Neural-network predictions for real and hypothetical materials (not calculations)

Compound	Space group	Case	Theory	Energy to exchange two nearby atoms [eV]
tetragonal Pd3Ga	I4/mmm	Ga_Pd + Pd_Ga antisite pair, charge: 0	ML-r2SCAN	1.0
Li2Pd3O4	Immm	Pd and Li on each other's sites, charge: 0	ML-r2SCAN	1.3
cubic SrCu3S4	Pm-3n	Cu_Sr + Sr_Cu antisite pair, charge: 0	ML-r2SCAN	2.5
Sr6Nb2Sn3O7	Pm	Sr and Sn on each other's sites, charge: 0	ML-r2SCAN+rVV10	4.1
rhombohedral YV12B6	R-3m	B–V antisite pair, charge: 0	ML-r2SCAN	3.3
Rb10Mn3Cl16	I4/m	Mn and Rb on each other's sites, charge: 0	ML-r2SCAN+rVV10	1.6
trigonal CuGa6AsS5	P31m	Cu_Ga + Ga_Cu antisite pair, charge: 0	ML-r2SCAN	0.8
tetragonal Li2Ga5Ge4	I-4m2	Ge_Li + Li_Ge antisite pair, charge: 0	ML-r2SCAN	1.2
tetragonal SrAu2Cu2	I4/mmm	Au_Cu + Cu_Au antisite pair, charge: 0	ML-r2SCAN	0.3
tetragonal Hf2GaP16Ru	I4/mmm	P_Ru + Ru_P antisite pair, charge: 0	ML-r2SCAN	2.4
cubic ZrPd2Ir	Fm-3m	Ir_Pd + Pd_Ir antisite pair, charge: 0	ML-r2SCAN	0.1
orthorhombic BiVO4 (bismuth vanadate)	Ama2	Bi–V antisite pair, charge: 0	ML-r2SCAN	2.5
Mg2ZrO4	Pbam	Mg and Zr on each other's sites, charge: 0	ML-r2SCAN	0.8
Ta2Hf2GeSi	P4mm	Ge and Si on each other's sites, charge: 0	ML-r2SCAN	0.0
Tb2I2Sn	P4/mbm	Sn and I on each other's sites, charge: 0	ML-r2SCAN	1.3
monoclinic Cu2ZnHfS4	C2	Cu_S + S_Cu antisite pair, charge: 0	ML-r2SCAN+rVV10	3.9
Bi2O(SO4)	C2/m	S and Bi on each other's sites, charge: 0	ML-r2SCAN	2.8
tetragonal MgInGa2Pt3	I41/a	In_Mg + Mg_In antisite pair, charge: 0	ML-r2SCAN	0.4
ScZrPSe	R3m	Se and Zr on each other's sites, charge: 0	ML-r2SCAN	8.0
orthorhombic LaSb2O	Pmn21	La_Sb + Sb_La antisite pair, charge: 0	ML-r2SCAN	3.6
hexagonal Y3Mg3RhGa2	P-62m	Ga_Rh + Rh_Ga antisite pair, charge: 0	ML-r2SCAN	0.5
rhombohedral Ti2Ga2PRh3	R3	Ga_Ti + Ti_Ga antisite pair, charge: 0	ML-r2SCAN	1.4
hexagonal ZnHfGe3O9	P-6c2	Hf_Ge + Ge_Hf antisite pair, charge: 0	ML-r2SCAN	1.6
tetragonal Ni4Pt4Cu5	I4/m	Pt_Ni + Ni_Pt antisite pair, charge: 0	ML-r2SCAN	0.0
Pb5Bi2Te2Se6	P-3m1	Te and Pb on each other's sites, charge: 0	ML-r2SCAN+rVV10	1.9
hexagonal Au10In3	P63/m	In_Au + Au_In antisite pair, charge: 0	ML-r2SCAN	0.3
tetragonal Mg5Mn6In4Ag6Sn4	P4/nbm	Mn_Mg + Mg_Mn antisite pair, charge: 0	ML-r2SCAN	0.2
Fe3In2C2	Cmmm	In and C on each other's sites, charge: 0	ML-r2SCAN	3.7
hexagonal FeIn	P6/mmm	In_Fe + Fe_In antisite pair, charge: 0	ML-r2SCAN	1.7
hexagonal AlHf4N3	P63/mmc	Al_Hf + Hf_Al antisite pair, charge: 0	ML-r2SCAN	3.0
trigonal Rh2Mg3	P-3m1	Mg_Rh + Rh_Mg antisite pair, charge: 0	ML-r2SCAN	1.6
hexagonal Ca3GdSc4AlNi8	P-6	Sc_Ni + Ni_Sc antisite pair, charge: 0	ML-r2SCAN	1.6